Machine-learning estimates, not calculations

formula & method & remark & work of separation [J/m²] \\
\hline
P-6m2 MoC(10-10) on R-3 Zn2SiO4(11-20) & ML-predicted r2SCAN+rVV10 & this method failed a lab check: work of separation & 1.45 \\
C2/m Al2O3(100) on I41/amd BaCu2O2(001) & ML-predicted r2SCAN+rVV10 & - & 0.91 \\